Surrogate-model predictions

{"formula": "beta-gallium sesquioxide", "case": "Te substituting for O adjacent to the Ga self-interstitial", "xc": "estimated HSE06", "complex binding energy (positive = bound) for Te_{O}⁺⁴ + Gaᵢ⁺³ -> (Te_{O}-Gaᵢ)⁺⁷ [eV]": -2.3}
{"formula": "bixbyite scandium sesquioxide", "case": "Te substituting for O adjacent to Zr substituting for Sc", "xc": "ML-predicted HSE06", "complex binding energy (positive = bound) for Te_{O}⁰ + Zr_{Sc}⁻¹ -> (Te_{O}-Zr_{Sc})⁻¹ [eV]": 0.89}